# ML estimates for materials that may not exist (not first-principles results)

We ran ML-r2SCAN+rVV10 with HSE06 band edges on P-6c2 BaTiSi3O9(0001) on P42/nmc SnO2(101) and found that its valence band offset (film relative to the substrate) is 0.45 eV.

We ran ML-r2SCAN+rVV10 with HSE06 band edges on a hexagonal MoS2(0001)/kesterite Cu2ZnSnS4(100) stack and found that its valence band offset (film relative to the substrate) is 0.76 eV.

We ran ML-r2SCAN+rVV10 with HSE06 band edges on C2/c CaAl4O7(110) on F-43m CuI(100) and found that its valence band offset (film relative to the substrate) is -2.82 eV.

We ran ML-r2SCAN+rVV10 with HSE06 band edges on an antifluorite Na2O(111)/β-NaN3(01-12) stack and found that its valence band offset (film relative to the substrate) is 1.33 eV.

When a tetragonal Si3Ge(112) [diamond structure (110)]/fluorite CaF2(110) stack is calculated with ML-r2SCAN+rVV10 with HSE06 band edges, the valence band offset (film relative to the substrate) is 6.38 eV.

We ran ML-r2SCAN+rVV10 with HSE06 band edges on a rhombohedral Ba2NF(10-14)/trigonal SnSe2(0001) stack and found that its valence band offset (film relative to the substrate) is 0.45 eV.

We ran ML-r2SCAN+rVV10 with HSE06 band edges on Pm-3m CsCl(110) on F-43m GaN(110) and found that its valence band offset (film relative to the substrate) is -1.87 eV.

We ran ML-r2SCAN+rVV10 with HSE06 band edges on a cubic Ag2O(100)/cubic Ca3BiN(110) stack, coincidence cell 2 and found that its valence band offset (film relative to the substrate) is -1.41 eV.

When a hexagonal ZnS(0001)A [4H polytype]/cubic BaSnO3(100) stack is calculated with ML-r2SCAN+rVV10 with HSE06 band edges, the valence band offset (film relative to the substrate) is 0.72 eV.

When a half-Heusler YNiSb(100)/anti-Ruddlesden-Popper Ca4P2O(001) stack is calculated with ML-r2SCAN+rVV10 with HSE06 band edges, the valence band offset (film relative to the substrate) is 1.53 eV.

When a cubic K2O(110)/rhombohedral InSe(0001) stack is calculated with ML-r2SCAN+rVV10 with HSE06 band edges, the valence band offset (film relative to the substrate) is 0.71 eV.

When an orthorhombic CaZrO3(100)/hexagonal ZnO(0001)B stack, coincidence cell 2 is calculated with ML-r2SCAN+rVV10 with HSE06 band edges, the valence band offset (film relative to the substrate) is -0.49 eV.

When a wurtzite-derived Zn2PN3(100)/SrClF(001) [P4/nmm] stack is calculated with ML-r2SCAN+rVV10 with HSE06 band edges, the valence band offset (film relative to the substrate) is 2.82 eV.

We ran ML-r2SCAN+rVV10 with HSE06 band edges on a cubic BaSe(100)/tetragonal La2O2Te(103) stack and found that its valence band offset (film relative to the substrate) is -0.87 eV.

We ran ML-r2SCAN+rVV10 with HSE06 band edges on a cubic K2SiF6(111)/α-CdP2(100) stack and found that its valence band offset (film relative to the substrate) is -5.62 eV.

We ran ML-r2SCAN+rVV10 with HSE06 band edges on a monoclinic AlGa3N4(010) [wurtzite (11-20)]/cubic NaCl(110) stack and found that its valence band offset (film relative to the substrate) is 2.32 eV.

When a cubic NaBr(110)/cubic GaP(110) stack is calculated with ML-r2SCAN+rVV10 with HSE06 band edges, the valence band offset (film relative to the substrate) is -2.44 eV.

When an antiperovskite K3OI(100)/hexagonal MoTe2(0001) stack, coincidence cell 2 is calculated with ML-r2SCAN+rVV10 with HSE06 band edges, the valence band offset (film relative to the substrate) is 0.27 eV.

We ran ML-r2SCAN+rVV10 with HSE06 band edges on a defect chalcopyrite ZnIn2Se4(100)/foordite SnNb2O6(100) stack and found that its valence band offset (film relative to the substrate) is -1.21 eV.

We ran ML-r2SCAN+rVV10 with HSE06 band edges on a γ-Sr2GeSe4(100)/loellingite FeAs2(101) stack and found that its valence band offset (film relative to the substrate) is -1.25 eV.

When a tetragonal InGaSb2(100) [zincblende (110)]/monoclinic Ba2ZnO3(010) stack is calculated with ML-r2SCAN+rVV10 with HSE06 band edges, the valence band offset (film relative to the substrate) is 1.07 eV.

We ran ML-r2SCAN+rVV10 with HSE06 band edges on a cubic NaF(100)/α-BiNbO4(110) stack and found that its valence band offset (film relative to the substrate) is -1.76 eV.

We ran ML-r2SCAN+rVV10 with HSE06 band edges on P-421m AgYTe2(101) on P-3m1 SrMg2Bi2(0001) and found that its valence band offset (film relative to the substrate) is -1.16 eV.

We ran ML-r2SCAN+rVV10 with HSE06 band edges on a cubic AlAs(110)/monoclinic As2Te3(001) stack and found that its valence band offset (film relative to the substrate) is -0.52 eV.

We ran ML-r2SCAN+rVV10 with HSE06 band edges on a zircon-type CaCrO4(101)/monoclinic HfZrO4(001) [ferroelectric hafnia (100)] stack and found that its valence band offset (film relative to the substrate) is -0.44 eV.

We ran ML-r2SCAN+rVV10 with HSE06 band edges on P42/mnm MgF2(100) on F-43m GaAs(100), fit 2 and found that its valence band offset (film relative to the substrate) is -6.85 eV.

We ran ML-r2SCAN+rVV10 with HSE06 band edges on Fm-3m K2PtCl6(100) on P42/mnm ZnSb2O6(101) and found that its valence band offset (film relative to the substrate) is 1.14 eV.

When a TiO2(101) [I41/amd]/cuprite Cu2O(110) stack is calculated with ML-r2SCAN+rVV10 with HSE06 band edges, the valence band offset (film relative to the substrate) is -2.67 eV.

When Pmc21 AlInN2(100) [wurtzite (11-20)] on I-42d AgGaSe2(110) is calculated with ML-r2SCAN+rVV10 with HSE06 band edges, the valence band offset (film relative to the substrate) is -0.79 eV.

When a monoclinic ZnV2O6(001)/tetragonal Ca2ZnN2(001) stack is calculated with ML-r2SCAN+rVV10 with HSE06 band edges, the valence band offset (film relative to the substrate) is -2.70 eV.

When R-3m KErS2(10-14) on Cmcm Ta3N5(001) is calculated with ML-r2SCAN+rVV10 with HSE06 band edges (remark: 4f levels left out), the valence band offset (film relative to the substrate) is -0.17 eV.

When a cubic ZnSe(110)/tetragonal BPO4(100) stack is calculated with ML-r2SCAN+rVV10 with HSE06 band edges, the valence band offset (film relative to the substrate) is 5.90 eV.